Learned estimates of DFT results (not first-principles results).

When Pd2B on ZnTe(001) is calculated with ML-DFT-r2SCAN, the interface energy is 0.7 J/m2.

We ran ML-DFT-r2SCAN on Zr2Mn in Pc, #7 and found that its plasma frequency ω_p is 1.5 eV.

When the (310) face of AgZnInTe3 in Cm, #8 is calculated with ML-DFT-r2SCAN, the r²SCAN ΔE_ads(S) is 0.3 eV.

When a largely disordered Pb3Ti electrode on hafnium oxide is calculated with ML-DFT-r2SCAN (remark: a learned potential made the glass), the work of separation with slabs frozen at the interface geometry is 1.1 J/m2.

When YScO3/AgNbO3 on KTa0.5Sb0.5O3(001) is calculated with an ML model of a dielectric-dependent hybrid+SOC (remark: this method failed a lab check), the conduction band offset of the second layer with respect to the first layer is -3.5 eV.

We ran ML-DFT-r2SCAN on Pb2Se2O3 in Fdd2, #43 and found that its bulk modulus B is 34 GPa.

We ran ML-DFT-r2SCAN on ordered Ga0.5Al0.5P in P4_2/mmc, #131 (temperature: 300) and found that its average lattice thermal conductivity κ_L at 300 K without isotope scattering (Boltzmann transport equation, r2SCAN) is 44 W m-1 K-1.

We ran ML-DFT-HSE06 on the (10-10) face of BeO in P6_3mc, #186 (from the bulk band edges) and found that its ionisation energy is 8.4 eV.

We ran ML-r2SCAN with HSE06 band edges on the hafnium trialuminide/silicon(111) contact, with Se segregated at the interface (remark: this method failed a lab check) and found that its electron injection barrier is 0.4 eV.

We ran ML-r2SCAN with HSE06 band edges on a magnesium vacancy (V_Mg) in Ba3MgSb2O9 in P6_3/mmc, #194 (under the most favorable growth conditions for the defect) (remark: further charges may be stable) and found that its ΔH_f (E_F = E_VBM + E_g/2) is 1.2 eV.

When a-GeTeSe (atomic ratio Ge:Te:Se = 12:50:38) is calculated with ML-r2SCAN with HSE06's shift (remark: a learned potential made the glass; this method failed a lab check), the predicted band gap energy by the Tauc method is 0.8 eV.

We ran ML-DFT-r2SCAN on a neutral selenium vacancy (V_Se) in KISe3 in P2_1/c, #14 (under selenium-rich conditions) and found that its defect formation enthalpy ΔH_f is 0.4 eV.

When Ni2AlGe in Pbcm is calculated with ML-DFT-r2SCAN, the predicted E_gap is 0.0 eV.

When La6Ga3Co4Ir2 in C2/m, #12 is calculated with ML-DFT-r2SCAN, the heat of formation is -0.4 eV atom⁻¹.

We ran ML-DFT-r2SCAN on the Zn_Ru + Ru_Zn antisite pair in Nb5Zn2Ag5B4Ru10 in P-6m2, #187 (charge: 0) and found that its antisite pair formation energy (nearby sites) is 0.6 eV.

When zirconium monotelluride (10-11) [P-6m2] on top of niobium phosphide (001) [I4_1md] is calculated with ML-r2SCAN+rVV10 (remark: this method failed a lab check), the separation work is 3.3 J/m2.

When Co4Ir2Pt4Rh8W3 in R3m, #160 is calculated with ML-DFT-r2SCAN, the plasma frequency ω_p is 3.5 eV.

We ran ML-DFT-r2SCAN on KZnHfO2(LaO3) in P2_12_12_1, #19 and found that its heat of formation is -3.0 eV atom⁻¹.

When La9Nd3Si24N44 in P-1, #2 is calculated with ML-DFT-r2SCAN, the bulk modulus B is 170 GPa.

We ran ML-HSE06+SOC on the In0.4375Ga0.5625As0.6875P0.3125/InP0.9375As0.0625 heterojunction, pseudomorphic on GaAs(001) (remark: this method failed a lab check) and found that its valence band offset of the first layer with respect to the second layer is 0.2 eV.

When O migration by the interstitial mechanism in SrLa2O4 in Pnma (charge: -2, path: the easiest) is calculated with ML-r2SCAN on a learned potential's paths, the E_m is 0.8 eV.

We ran ML-r2SCAN+rVV10 with HSE06 band edges on monolayer MoSSe (Se side down) on a thallium(0001) electrode (remark: this method failed a lab check) and found that its electron injection barrier is 0.5 eV.

When Y2GaSnGe in Pmmn, #59 is calculated with ML-DFT-r2SCAN, the modulus of rigidity (G) is 40 GPa.

When the (2-1-12) face of PtCrNbO6 in P312, #149 (from the bulk band edges) is calculated with ML-DFT-r2SCAN, the ionisation energy is 6.4 eV.